Surrogate-model predictions

{"compound": "4H-silicon carbide", "space_group": "P6_3mc", "system": "Ti–Au complex (Ti(Si)–Au(C))", "method": "ML-estimated HSE", "binding energy (positive = bound) for Au(C)^- + Ti(Si)^0 -> (Au(C)-Ti(Si))^- [eV]": 1.21}
{"compound": "ZrO2", "space_group": "P21/c", "system": "vanadium migration by the interstitial mechanism, monoclinic, charge +1", "method": "ML-r²SCAN", "migration barrier [eV]": 2.57}
{"compound": "zinc blende gallium(III) phosphide", "space_group": "F-43m", "system": "Cd–C complex (Cd(Ga)–C(Ga))", "method": "ML-predicted HSE", "binding energy (positive = bound) for n-type limit, EF = Ec [eV]": 0.05}
{"compound": "zinc blende boron arsenide", "system": "Y–Sc complex (Y(B)–Sc(B))", "method": "estimated HSE", "binding energy (positive = bound) for neutral pair from neutral constituents [eV]": 0.09}
{"compound": "silicon-I", "system": "Be–vacancy complex (Be(i)–Va(Si))", "method": "ML-HSE", "remark": "shallow levels aren't counted", "(-/0) CTL above the VBM [eV]": 0.94}
{"compound": "diamond (carbon)", "system": "Li–Te complex (Li(i)–Te(C))", "method": "surrogate HSE", "remark": "shallow levels aren't counted", "(0/+) CTL above the VBM [eV]": 4}
{"compound": "wurtzite beryllia", "system": "C interstitial migration, +4 charge state", "method": "ML-estimated r²SCAN", "migration barrier [eV]": 2.34}
{"compound": "β-gallium(III) oxide", "space_group": "C2/m", "system": "K–In complex (K(Ga)–In(Ga))", "method": "surrogate HSE", "binding energy (positive = bound) for n-type limit, EF = Ec [eV]": -0.01}
{"compound": "wurtzite zinc(II) oxide", "system": "B interstitial migration, -1 charge state", "method": "surrogate HSE", "migration barrier [eV]": 1.38}
{"compound": "wurtzite gallium(III) nitride", "system": "Ga-vacancy-assisted migration of Ga-site Mo, -3 charge state", "method": "ML-predicted r²SCAN", "migration barrier [eV]": 2.46}
{"compound": "HZO (HfZrO4)", "space_group": "Pc", "system": "Se–Br complex (Se(O)–Br(O)), an ordered alloy", "method": "ML-predicted HSE", "remark": "shallow levels aren't counted", "(3-/-) CTL below the CBM [eV]": 0.08}
{"compound": "rock salt magnesia", "system": "Ga–Be complex (Ga(Mg)–Be(Mg))", "method": "ML-predicted HSE", "binding energy (positive = bound) for Be(Mg)^+ + Ga(Mg)^+ -> (Be(Mg)-Ga(Mg))^2+ [eV]": -0.15}
{"compound": "zinc blende ZnS", "space_group": "F-43m", "system": "La–I complex (La(Zn)–I(S))", "method": "ML-predicted HSE", "binding energy (positive = bound) for EF = Ev + Eg/2 [eV]": -0.35}
{"compound": "beta-silicon nitride", "system": "N–As complex (N(Si)–As(Si))", "method": "ML-predicted HSE", "remark": "shallow levels aren't counted", "(+/2+) CTL above the VBM [eV]": 0.53}
{"compound": "α-germanium", "system": "H–Pd complex (H(i)–Pd(Ge))", "method": "ML-predicted HSE", "remark": "shallow levels aren't counted", "(0/+) CTL above the VBM [eV]": 0.08}
{"compound": "tetragonal rutile stannic oxide", "system": "H–As complex (H(i)–As(O))", "method": "surrogate HSE", "remark": "shallow levels aren't counted", "(+/2+) CTL above the VBM [eV]": 1.46}
{"compound": "ferroelectric orthorhombic hafnia", "system": "Ni–Cd complex (Ni(i)–Cd(Hf))", "method": "ML-HSE", "binding energy (positive = bound) for neutral pair from neutral constituents [eV]": 4.85}
{"compound": "sinoite (disilicon dinitride oxide)", "system": "La–Cu complex (La(Si)–Cu(Si))", "method": "ML-estimated HSE", "remark": "shallow levels aren't counted", "(4-/3-) CTL above the VBM [eV]": 4.54}
{"compound": "hexagonal La2O3", "space_group": "P-3m1", "system": "N on O's site next to W on La's site", "method": "ML-predicted HSE", "remark": "shallow levels aren't counted", "(2+/5+) CTL above the VBM [eV]": 1.55}
{"compound": "w-aluminum nitride", "system": "Zn–As complex (Zn(Al)–As(N))", "method": "ML-predicted HSE", "binding energy (positive = bound) for n-type limit, EF = Ec [eV]": 0.24}
{"compound": "theta-aluminum oxide", "space_group": "C2/m", "system": "Ti–Ga complex (Ti(Al)–Ga(O))", "method": "surrogate HSE", "remark": "shallow levels aren't counted", "(+/2+) CTL above the VBM [eV]": 2.68}
{"compound": "rutile germania", "system": "Ge-vacancy-assisted migration of Ge-site Ga, -5 charge state", "method": "ML-predicted r²SCAN", "migration barrier [eV]": 2.52}
{"compound": "h-BN", "space_group": "P63/mmc", "system": "Fe on B's site next to Si on B's site", "method": "ML-predicted HSE", "binding energy (positive = bound) for EF = Ev + Eg/2 [eV]": 0.94}
{"compound": "Ta", "space_group": "Im-3m", "system": "Cl migration by the vacancy mechanism, bcc, on Ta's site, paired with a vacancy of Ta", "method": "ML-r²SCAN", "migration barrier [eV]": 1.12}